ML-r2SCAN+rVV10 with HSE06 band edges predicts that LuMg (110) on BiAlO3 (11-20) (remark: this method failed a lab check) has an electron barrier of 0.53 eV.
ML-r2SCAN+rVV10 with HSE06 band edges gives VIr3 (111) on SrCl2 (111) (remark: this method failed a lab check) an electron barrier of 2.94 eV.
ML-r2SCAN+rVV10 with HSE06 band edges gives TaS3 (10-1) on AlN (0001)A, lattice match 2 (remark: this method failed a lab check) an electron barrier of 2.27 eV.
ML-r2SCAN+rVV10 with HSE06 band edges gives WC (10-10) on ScPtSb (100) (remark: this method failed a lab check) an electron barrier of 0.89 eV.
ML-r2SCAN+rVV10 with HSE06 band edges predicts that Fm-3m Pb(100) on P4/nmm NaMgAs(001) (remark: this method failed a lab check) has an electron barrier of 0.92 eV.
ML-r2SCAN+rVV10 with HSE06 band edges predicts that Nb (100) on MgPdF6 (01-12) (remark: this method failed a lab check) has an electron barrier of 0.91 eV.
ML-r2SCAN+rVV10 with HSE06 band edges predicts that P42/mnm TaO2(100) on P-3m1 SrMg2Sb2(0001) (remark: this method failed a lab check) has an electron barrier of 0.90 eV.
ML-r2SCAN+rVV10 with HSE06 band edges gives PtGe (001) on BaHfN2 (001) (remark: this method failed a lab check) an electron barrier of 0.60 eV.
ML-r2SCAN+rVV10 with HSE06 band edges predicts that HfSi (110) on CaO (100) (remark: this method failed a lab check) has an electron barrier of 1.58 eV.
ML-r2SCAN+rVV10 with HSE06 band edges predicts that P63/mmc NbSe2(0001) on P-31m BaSb2O6(11-20) (remark: this method failed a lab check) has an electron barrier of 2.17 eV.
ML-r2SCAN+rVV10 with HSE06 band edges gives TiAl3 (101) on Mg2V2O7 (001) (remark: this method failed a lab check) an electron barrier of 0.41 eV.
ML-r2SCAN+rVV10 with HSE06 band edges gives HoRh (110) on BeO (10-10) (remark: this method failed a lab check; 4f levels left out) an electron barrier of 4.61 eV.
ML-r2SCAN+rVV10 with HSE06 band edges gives hexagonal Co (0001) on K3OI (100) (remark: this method failed a lab check) an electron barrier of 0.25 eV.
ML-r2SCAN+rVV10 with HSE06 band edges gives Fm-3m NbN(100) on P-4m2 AlGaAs2(100) [zincblende (110)] (remark: this method failed a lab check) an electron barrier of 1.16 eV.
ML-r2SCAN+rVV10 with HSE06 band edges predicts that Co2AlSi2 (01-11) on BaO (100), lattice match 2 (remark: this method failed a lab check) has an electron barrier of 0.52 eV.
ML-r2SCAN+rVV10 with HSE06 band edges predicts that TiN (100) on Na2PtO2 (011), lattice match 4 (remark: this method failed a lab check) has an electron barrier of 0.89 eV.
ML-r2SCAN+rVV10 with HSE06 band edges predicts that ScS (100) on monoclinic ZrO2 (110), lattice match 2 (remark: this method failed a lab check) has an electron barrier of 0.65 eV.
ML-r2SCAN+rVV10 with HSE06 band edges gives Fm-3m Ir2P(110) on Pm-3m KZnF3(100) (remark: this method failed a lab check) an electron barrier of 3.22 eV.
ML-r2SCAN+rVV10 with HSE06 band edges predicts that α-W (111) on ZnF2 (100), lattice match 3 (remark: this method failed a lab check) has an electron barrier of 1.40 eV.
ML-r2SCAN+rVV10 with HSE06 band edges gives Gd2BiO2 (001) on B6As (01-12) (remark: this method failed a lab check; 4f levels left out) an electron barrier of 1.24 eV.
ML-r2SCAN+rVV10 with HSE06 band edges predicts that Al (100) on ScAlN2 (010) [wurtzite (10-10)] (remark: this method failed a lab check) has an electron barrier of 1.56 eV.
ML-r2SCAN+rVV10 with HSE06 band edges gives VNi3 (101) on tetragonal NiS (101) (remark: this method failed a lab check) an electron barrier of 0.55 eV.
ML-r2SCAN+rVV10 with HSE06 band edges predicts that WSi2 (110) on BaO2 (001) (remark: this method failed a lab check) has an electron barrier of 2.38 eV.
ML-r2SCAN+rVV10 with HSE06 band edges predicts that AuSn (10-11) on tetragonal PbTiO3 (100) (remark: this method failed a lab check) has an electron barrier of 0.64 eV.